Machine-learning estimates, not calculations

Pm-3m TbMg(110) on Im-3m Nb(110); surrogate r2SCAN+rVV10; work of separation: 2.68 J/m²
W2B(101) (CuAl2 type)–Pt3Sn(111) interface; surrogate r2SCAN+rVV10 (remark: this method has passed no lab check, and failed one on pairs that react); work of separation: 4.18 J/m²
Bi4Si3O12(100) with a TaNi2(112) overlayer; surrogate r2SCAN+rVV10 (remark: this method failed a lab check: work of separation); work of separation: 2.59 J/m²
Ac(111) with an Au(110) overlayer; surrogate r2SCAN+rVV10; work of separation: 3.17 J/m²
Ta2Ni(110) with a ScSi(111) overlayer; surrogate r2SCAN+rVV10; work of separation: 3.84 J/m²
Cmcm BaPd(010) on Imma Ca3GeO(121); surrogate r2SCAN+rVV10 (remark: this method failed a lab check: work of separation); work of separation: 0.67 J/m²
Fd-3m MgAl2O4(110) on Pnma NdRhO3(001); surrogate r2SCAN+rVV10; work of separation: 2.6 J/m²
AgScO2(0001) with an ErAs(100) overlayer; surrogate r2SCAN+rVV10 (remark: this method failed a lab check: work of separation); work of separation: 1.67 J/m²
BN(110) (zinc blende structure)–Ce(111) interface; surrogate r2SCAN+rVV10 (remark: this method failed its lab check); work of separation: 1.96 J/m²
P63/mmc AuSn(0001) on Fm-3m TiC(100); surrogate r2SCAN+rVV10; work of separation: 1.92 J/m²
Tm(0001) with a Pt2B(0001) overlayer; surrogate r2SCAN+rVV10; work of separation: 4.7 J/m²
Cmcm SnSe(010) on P6222 CrSi2(10-10); surrogate r2SCAN+rVV10; work of separation: 1.61 J/m²
hexagonal NbN(10-10) with a Ti(10-10) overlayer; surrogate r2SCAN+rVV10; work of separation: 4.63 J/m²
Co(0001) on SnO2-ended BaSnO3(001) (cubic perovskite structure); surrogate r2SCAN+rVV10 (remark: this method failed a lab check: a work of adhesion's change between two substrates); work of separation: 1.96 J/m²
F-43m GaSb(110) on Pnma GdAlO3(100); surrogate r2SCAN+rVV10; work of separation: 0.48 J/m²
ZrO2(110) (polar orthorhombic hafnia structure)–Au(001) interface; surrogate r2SCAN+rVV10 (remark: this method failed a lab check: a work of adhesion's change between two substrates); work of separation: 1.04 J/m²
rhombohedral InSe(0001) with a Pt(111) overlayer; surrogate r2SCAN+rVV10 (remark: this method failed a lab check: work of separation); work of separation: 0.86 J/m²
Rh2S3(010) with an AlInAs2(100) [zincblende (110)] overlayer; surrogate r2SCAN+rVV10; work of separation: 1.63 J/m²
Zr5Te6(10-10) with a fcc Co(100) overlayer; surrogate r2SCAN+rVV10; work of separation: 2.47 J/m²
Cr2AlC(10-10) with a hexagonal C(0001) overlayer; surrogate r2SCAN+rVV10; work of separation: 0.3 J/m²
P6/mmm BaAg5(0001) on Im-3m Li(111); surrogate r2SCAN+rVV10; work of separation: 1.65 J/m²
P6/mmm LaCu2(0001) on I-42d AgAlTe2(110); surrogate r2SCAN+rVV10 (remark: this method failed a lab check: work of separation); work of separation: 1.46 J/m²
Si(110) with a Zr3O(10-11) overlayer; surrogate r2SCAN+rVV10 (remark: this method failed a lab check: work of separation); work of separation: 3.56 J/m²
P-6m2 MoP(10-11) on Fm-3m Au(100); surrogate r2SCAN+rVV10; work of separation: 2.74 J/m²
Mg2Sn(110) with a Pt(100) overlayer; surrogate r2SCAN+rVV10 (remark: this method failed a lab check: work of separation); work of separation: 3.72 J/m²
P4132 Ta3Al2C(100) on I4/mmm Sr4As2O(001); surrogate r2SCAN+rVV10 (remark: this method failed a lab check: work of separation); work of separation: 1.91 J/m²
Im-3m Mo(110) on P31c Si3N4(10-10); surrogate r2SCAN+rVV10 (remark: this method failed a lab check: work of separation); work of separation: 3.68 J/m²
Yb(100) with a Ta4AlC3(0001) overlayer; surrogate r2SCAN+rVV10; work of separation: 2.56 J/m²
Pm-3m TmMg(100) on C2/m Sc2Si2O7(110); surrogate r2SCAN+rVV10 (remark: this method failed a lab check: work of separation); work of separation: 1.59 J/m²
Fe2O3(01-12) with a MoP2(010) overlayer; surrogate r2SCAN+rVV10 (remark: this method failed a lab check: work of separation); work of separation: 0.96 J/m²
Cmcm LaRh(010) on Fdd2 Y3Ge5(011); surrogate r2SCAN+rVV10; work of separation: 2.23 J/m²
K2Te(110) with a LaLuO3(100) overlayer; surrogate r2SCAN+rVV10; work of separation: 0.92 J/m²